# Machine-learning estimates for materials that may not exist

We ran ML-r2SCAN, of the electrons alone, at long wavelengths on Hf3ThO8 (space group I-42d) and found that its birefringence is 0.053.

When BiSn3YSe6 (space group P-1) is calculated with ML-r2SCAN, of the electrons alone, at long wavelengths, the birefringence is 0.430.